PbTiO3/Y0.5Bi0.5Sc0.25Lu0.75O3 on GdScO3(001); an ML model of a dielectric-dependent hybrid with spin–orbit coupling (remark: this method failed a lab check); barrier height for holes going from PbTiO₃ to Y₀.₅Bi₀.₅Sc₀.₂₅Lu₀.₇₅O₃ -0.05 eV
K0.5Na0.5TaO3/Ba0.5Ca0.5Sn0.25Ge0.75O3 on SrZr0.25Sn0.75O3(001); an ML model of a dielectric-dependent hybrid with spin–orbit coupling (remark: this method failed a lab check); barrier height for holes going from K₀.₅Na₀.₅TaO₃ to Ba₀.₅Ca₀.₅Sn₀.₂₅Ge₀.₇₅O₃ -0.04 eV
LaYO₃/SrZrO₃ heterojunction, coherently strained to (001)-oriented SrZr₀.₂₅Hf₀.₇₅O₃; an ML model of a dielectric-dependent hybrid with spin–orbit coupling (remark: this method failed a lab check); barrier height for holes going from LaYO₃ to SrZrO₃ 0.44 eV
La₀.₅Bi₀.₅Al₀.₇₅Sc₀.₂₅O₃/NaTaO₃ heterojunction, coherently strained to (001)-oriented K₀.₅Na₀.₅TaO₃; an ML model of a dielectric-dependent hybrid with spin–orbit coupling (remark: this method failed a lab check); barrier height for holes going from La₀.₅Bi₀.₅Al₀.₇₅Sc₀.₂₅O₃ to NaTaO₃ 0.41 eV
PbSn₀.₇₅Zr₀.₂₅O₃/LaInO₃ heterojunction, coherently strained to (001)-oriented LaScO₃; an ML model of a dielectric-dependent hybrid with spin–orbit coupling (remark: this method failed a lab check); barrier height for holes going from PbZr₀.₂₅Sn₀.₇₅O₃ to LaInO₃ 0.43 eV
β-Ga₂O₃/β-Al₁.₂₅In₀.₅Ga₀.₂₅O₃ heterojunction, coherently strained to (−201)-oriented β-In₀.₂₅Ga₁.₇₅O₃; an ML model of a dielectric-dependent hybrid with spin–orbit coupling (remark: this method failed a lab check); barrier height for holes going from β-Ga₂O₃ to β-Al₁.₂₅In₀.₅Ga₀.₂₅O₃ 0.00 eV
Pb₀.₅Ca₀.₅HfO₃/KNb₀.₇₅Ta₀.₂₅O₃ heterojunction, coherently strained to (001)-oriented K₀.₅Na₀.₅NbO₃; an ML model of a dielectric-dependent hybrid with spin–orbit coupling (remark: this method failed a lab check); barrier height for holes going from Ca₀.₅Pb₀.₅HfO₃ to KTa₀.₂₅Nb₀.₇₅O₃ 1.08 eV
AgNb₀.₇₅Ta₀.₂₅O₃/Sr₀.₅Ba₀.₅HfO₃ heterojunction, coherently strained to (001)-oriented LaScO₃; an ML model of a dielectric-dependent hybrid with spin–orbit coupling (remark: this method failed a lab check); barrier height for holes going from AgTa₀.₂₅Nb₀.₇₅O₃ to Ba₀.₅Sr₀.₅HfO₃ 1.12 eV
SrZrO3/NaSbO3 on LaAl0.75Ga0.25O3(001); an ML model of a dielectric-dependent hybrid with spin–orbit coupling (remark: this method failed a lab check); barrier height for holes going from SrZrO₃ to NaSbO₃ 0.68 eV
Ag₀.₅K₀.₅TaO₃/Y₀.₅Bi₀.₅Sc₀.₂₅In₀.₇₅O₃ heterojunction, coherently strained to (001)-oriented SrTiO₃; an ML model of a dielectric-dependent hybrid with spin–orbit coupling (remark: this method failed a lab check); barrier height for holes going from K₀.₅Ag₀.₅TaO₃ to Y₀.₅Bi₀.₅Sc₀.₂₅In₀.₇₅O₃ -0.74 eV
β-Lu₀.₅In₀.₂₅Bi₁.₂₅O₃/β-Ga₁.₇₅Al₀.₂₅O₃ heterojunction, coherently strained to (010)-oriented β-Al₀.₅Ga₁.₅O₃; an ML model of a dielectric-dependent hybrid with spin–orbit coupling (remark: this method failed a lab check); barrier height for holes going from β-Lu₀.₅In₀.₂₅Bi₁.₂₅O₃ to β-Al₀.₂₅Ga₁.₇₅O₃ 1.07 eV
Ba0.5Pb0.5TiO3/BiYO3 on PrScO3(001); an ML model of a dielectric-dependent hybrid with spin–orbit coupling (remark: this method failed a lab check); barrier height for holes going from Ba₀.₅Pb₀.₅TiO₃ to BiYO₃ -0.36 eV